Neural-network predictions (not calculations):

Q: What does ML-HSE06 + spin-orbit coupling give for In0.4375Ga0.5625As0.25P0.75/Al0.875Ga0.125As on GaAs(110) (remark: this method failed a lab check)?
A: The hole barrier from In0.4375Ga0.5625As0.25P0.75 into Al0.875Ga0.125As is 0.20 eV.

Q: What does ML-HSE06 + spin-orbit coupling give for the Ga0.5Al0.5As/In0.5Al0.1875Ga0.3125As interface, pseudomorphic on GaP(001) (remark: this method failed a lab check)?
A: The hole barrier from Al0.5Ga0.5As into In0.5Al0.1875Ga0.3125As is -0.35 eV.

Task: estimate the ML-HSE06 + spin-orbit coupling result for the ZnSe/Mg0.1875Cd0.8125Se interface, pseudomorphic on Zn0.5Cd0.5Se(001) (remark: this method failed a lab check).
Answer: hole barrier from ZnSe into Cd0.8125Mg0.1875Se 0.17 eV

Task: estimate the ML-HSE06 + spin-orbit coupling result for the Mg0.25Cd0.75Se/Mg0.4375Zn0.5625Te interface, pseudomorphic on InP(001) (remark: this method failed a lab check).
Answer: hole barrier from Cd0.75Mg0.25Se into Zn0.5625Mg0.4375Te -0.90 eV

Q: What does ML-HSE06 + spin-orbit coupling give for the AlAs/Al0.875In0.125P interface, pseudomorphic on AlP(001) (remark: this method failed a lab check)?
A: The hole barrier from AlAs into In0.125Al0.875P is 0.57 eV.

Task: estimate the ML-HSE06 + spin-orbit coupling result for the Al0.1875In0.8125Sb/In0.5Al0.125Ga0.375Sb interface, pseudomorphic on In0.875Ga0.125Sb(001) (remark: this method failed a lab check).
Answer: hole barrier from In0.8125Al0.1875Sb into In0.5Al0.125Ga0.375Sb -0.12 eV

Q: What does ML-HSE06 + spin-orbit coupling give for the Ce/Sn0.03125Ge0.96875 interface, pseudomorphic on Si0.75Ge0.25(110) (remark: this method failed a lab check)?
A: The hole barrier from Ce into Ge0.96875Sn0.03125 is -0.71 eV.

Q: What does ML-HSE06 + spin-orbit coupling give for the Ga0.4375Al0.5625Sb/Ge0.71875Si0.28125 interface, pseudomorphic on AlSb(001) (remark: this method failed a lab check)?
A: The hole barrier from Al0.5625Ga0.4375Sb into Si0.28125Ge0.71875 is -0.38 eV.

Q: What does ML-HSE06 + spin-orbit coupling give for the In0.625Al0.375As0.875Sb0.125/InP interface, pseudomorphic on In0.125Ga0.875As(001) (remark: this method failed a lab check)?
A: The hole barrier from In0.625Al0.375As0.875Sb0.125 into InP is 0.57 eV.

Q: What does ML-HSE06 + spin-orbit coupling give for the GaSb0.6875As0.3125/In0.875Al0.125As0.4375P0.5625 interface, pseudomorphic on InP(001) (remark: this method failed a lab check)?
A: The hole barrier from GaAs0.3125Sb0.6875 into In0.875Al0.125As0.4375P0.5625 is 0.83 eV.

Q: What does ML-HSE06 + spin-orbit coupling give for the In0.375Al0.375Ga0.25As/In0.4375Al0.375Ga0.1875P interface, pseudomorphic on InP(001) (remark: this method failed a lab check)?
A: The hole barrier from In0.375Al0.375Ga0.25As into In0.4375Al0.375Ga0.1875P is 0.28 eV.

Q: What does ML-HSE06 + spin-orbit coupling give for the Cd0.75Mg0.25S0.875Se0.125/CdTe0.5Se0.5 interface, pseudomorphic on GaSb(001) (remark: this method failed a lab check)?
A: The hole barrier from Cd0.75Mg0.25S0.875Se0.125 into CdSe0.5Te0.5 is -1.03 eV.